Estimates, from a fitted model

compound | ML-estimated band gap [eV]
ordered Sb$_2$Se$_{1.5}$Te$_{1.5}$ | 0.37
ZrCoHgAsSe5 | 1.0
Li2TiFeAs3O12 | 2.4
BaGaCu3S4 | 2.4
CeLiP$_2$ | 0.68
Rb$_{0.1}$K$_{0.9}$Cl | 8.2
Ba$_{12}$O$_{17}$S$_3$Sn$_4$ | 3.0
Sm$_{0.6}$Pr$_{0.4}$ZnAsO | 1.7
Al$_{0.76}$B$_{0.24}$N | 6.0
Cs$_{0.58}$Rb$_{0.42}$SnI$_3$ | 1.4
PdSr$_2$O$_4$ | 1.3
Rb2.55Cs0.45Sb2Br9 | 2.5
MnNa$_2$O$_3$ | 1.9
NdSiBO$_5$ | 7.0
MnTe0.04Ti0.96Se3 | 0.46
RbLu7Se11 | 1.8
IrCrPrO$_6$ | 0.56
AuAgK$_6$S$_5$ | 2.3
LaMoO3 | 1.2
KB3S10As2 | 2.8
RbNb3Se2O12 (P-3m1) | 3.5
cubic AlAs$_{0.63}$Sb$_{0.37}$ (No. 216) | 1.7
Ta$_2$MnSr$_3$O$_9$ | 3.0
Ga$_2$Cd$_5$Se$_8$ | 1.9
CdTl$_2$P$_2$S$_6$ | 2.5
Si$_{0.42}$Sn$_{0.58}$ | 0.62
Li$_{1.6}$CoAg$_{0.4}$Sn$_3$Se$_8$ | 1.0
Li3.3Mn1.7TeO6 | 2.8
Gd$_4$Li$_2$I$_9$O$_2$ | 3.6
Li$_2$MgW$_2$O$_8$ | 4.2
HoAgGe$_2$O$_6$ | 3.4
NaSbSe$_2$O$_8$ | 3.9